Values estimated by a neural network (not simulated directly)

ML-r²SCAN run on La2RuSi3 (Fmmm) finished: VLT (10 nm film) = 29.6 %
ML-r2SCAN+rVV10 run on Sr15Tb3Ho2Sc15Te40 (R-3m) finished: VLT (10 nm film) = 67.0 %
ML-r²SCAN run on ScFe2Zn (Fm-3m) finished: VLT (10 nm film) = 34.4 %
ML-r²SCAN run on GaSi2 (P-3m1) finished: VLT (10 nm film) = 27.6 %
ML-r²SCAN run on Ca3Pt4Sn4 (Immm) finished: VLT (10 nm film) = 38.0 %
ML-r²SCAN run on Sb2P3S (P4mm) finished: VLT (10 nm film) = 20.9 %
ML-r²SCAN run on Zr5Ge2Si2 (Cmce) finished: VLT (10 nm film) = 27.3 %
ML-r²SCAN run on Fe5Ge3B (P63/mcm) finished: VLT (10 nm film) = 23.5 %
ML-r²SCAN run on Mg6ZrIn7Pd3Ru3 (R-3m) finished: VLT (10 nm film) = 26.1 %
ML-r²SCAN run on YRh6Ge3Ga (P-6m2) finished: VLT (10 nm film) = 22.2 %
ML-r²SCAN run on Pd6AuSi2 (Fmmm) finished: VLT (10 nm film) = 32.1 %
ML-r²SCAN run on MgAl2Ag3Ge12Pt2 (I4/mmm) finished: VLT (10 nm film) = 16.7 %
ML-r²SCAN run on Y2Ir4PdSi3 (P-4m2) finished: VLT (10 nm film) = 24.9 %
ML-r²SCAN run on Mo4Pt3Ge (R-3m) finished: VLT (10 nm film) = 13.6 %
ML-r2SCAN+rVV10 run on TeBi2As3 (I4/mmm) finished: VLT (10 nm film) = 14.8 %
ML-r²SCAN run on DyNiGe3 (Cmmm) finished: VLT (10 nm film) = 21.6 %